1. a-B$_{20.2}$Si$_{16.5}$O$_{63.3}$: ML-r2SCAN+rVV10 (remark: a learned potential made the glass) density 2.05 g/cm³
2. tantalum phosphide TaP$_{4}$ [C2/c], phosphorus diffusion via vacancies, path: the easiest: ML-r2SCAN on a learned potential's paths migration barrier 0.63 eV
3. strontium bismuth nitride Sr$_{3}$BiN [P6$_{3}$/mmc], (10-11)-oriented surface, from the bulk band edges: ML-r2SCAN+rVV10 ionization potential 2.57 eV
4. lithium copper gallium sulfide LiCu$_{3}$Ga$_{4}$S$_{8}$ [P-4], (100)-oriented surface: ML-GGA-PBEsol ionization potential 5.20 eV
5. a-Si$_{26.2}$Sr$_{7.3}$Mg$_{6.9}$O$_{45.9}$N$_{13.7}$: ML-r²SCAN (remark: a learned potential made the glass) formation energy -2.54 eV/atom
6. W-Ni-Mn compound WNiMn$_{2}$ [Cmcm], (111)-oriented surface: ML-r²SCAN surface energy 2.45 J/m²
7. sodium lanthanum telluride NaLaTe$_{2}$ [R-3m], (0001)-oriented surface, from the bulk band edges: ML-r2SCAN+rVV10 ionization potential 3.88 eV
8. I4/mcm Ir3Si(001) on Pbcn Rh2O3(100): ML-r2SCAN+rVV10 with HSE06 band edges (remark: this method failed a lab check) electron barrier 1.03 eV
9. Al(F) alloy at 900 K: ML-r²SCAN free energy of segregation to grain boundaries -0.72 eV
10. AgTaO3/Y0.5Bi0.5Sc0.75Lu0.25O3 on NdScO3(001): an ML model of a dielectric-dependent hybrid+SOC (remark: this method failed a lab check) electron barrier from the first layer into the second 1.23 eV
11. Mo-Zn-Ga compound Mo$_{2}$ZnGa$_{3}$ [P6$_{3}$/mmc]: ML-r²SCAN energy of formation -0.08 eV per atom
12. a-Ga$_{24.6}$Zn$_{19.3}$O$_{56.1}$: ML-r²SCAN (remark: a learned potential made the glass) static dielectric constant 11.8
13. bilayer Ta$_{3}$SiTe$_{6}$: ML-r2SCAN+rVV10 (remark: this method failed a lab check) work of separation 0.362 J/m²
14. a-Zr$_{12.7}$Bi$_{12}$Hf$_{10.6}$O$_{64.7}$: ML-r2SCAN with HSE06's shift (remark: a learned potential made the glass; this method failed a lab check) estimated Tauc gap 3.83 eV
15. Zr-Co-In compound ZrCo$_{4}$In$_{11}$ [P2/m]: ML-r²SCAN energy of formation -0.05 eV per atom
16. Hf6Ti4N10O5 [C2]: ML-r2SCAN+rVV10 mean lattice thermal conductivity with one isotope of each element at 300 K by the Boltzmann equation in r2SCAN 6.4 W/(m K)
17. LaC2 on AlP(110): ML-r²SCAN interface energy 0.01 J/m²
18. W, dilute Ir impurity: ML-r²SCAN heat of solution from its element 0.73 eV
19. β-(Al$_{0.75}$In$_{0.25}$)$_{2}$O$_{3}$–β-Al$_{0.25}$In$_{0.5}$Ga$_{1.25}$O$_{3}$ heterointerface, coherently strained to (010)-oriented β-Ga$_{2}$O$_{3}$: an ML model of a dielectric-dependent hybrid+SOC (remark: this method failed a lab check) hole barrier from the first layer into the second -0.37 eV
20. YbSr [Pnma], (210) surface: ML-r²SCAN work function 2.79 eV
21. Rh-Al-Bi compound Rh$_{2}$Al$_{2}$Bi [Pmma], (111)-oriented surface: ML-RPBE adsorption energy of N by RPBE 0.47 eV
22. WFe2Pt [P4/mmm], (101) surface: ML-r²SCAN surface energy 2.58 J/m²
23. single-layer bismuth telluride supported on cobalt disilicide (111): ML-r2SCAN+rVV10 unrelaxed work of separation 0.63 J/m²
24. bismuth bromide BiBr$_{3}$ [Fddd]: ML-r²SCAN energy of formation -0.80 eV per atom